Task: estimate the ML-r²SCAN result for WTa₂Sb (P4/nmm).
Answer: Im ε_inter at ħω = 1 eV 30